Surrogate-model predictions

monoclinic HfO2 [P21/c], zirconium replacing a hafnium atom paired with a hydrogen interstitial by ML-predicted HSE06 → binding energy with the Fermi level at mid-gap 0.01 eV
wurtzite AlN, Fe atom at an interstitial site carrying total charge +1 by estimated HSE06 → migration enthalpy 1.25 eV
Si [Fd-3m], Ag hopping via vacancies, diamond-cubic, on Si's site, paired with a vacancy of Si, charge -1 by ML-predicted HSE06 → kinetic barrier to long-range diffusion 1.81 eV
hexagonal BN, Al_B-Ca_B pair by surrogate HSE06 → binding energy for all-neutral constituents 0.72 eV
bixbyite In2O3, one C atom in place of a host O atom with S on the O sublattice as its nearest neighbour by ML-predicted HSE06 (remark: shallow levels aren't counted) → E(+6/+4) − E_VBM 1.19 eV
monoclinic ZrO2, single N interstitial with the F-on-O substitution as its nearest neighbour by ML-estimated HSE06 → defect-pair binding energy for F_O(+1) + N_i(+3) → F_O–N_i(+4) -0.25 eV
4H-SiC, B_Si substitutional defect and a single Mn interstitial on neighbouring sites by ML-HSE06 (remark: shallow levels aren't counted) → transition level above valence band (0/-1) 2.95 eV
β-Ga2O3, La on Ga's site next to Zn on Ga's site by surrogate HSE06 → complex binding energy, La_Ga(0) + Zn_Ga(0) → La_Ga–Zn_Ga(0) 0.33 eV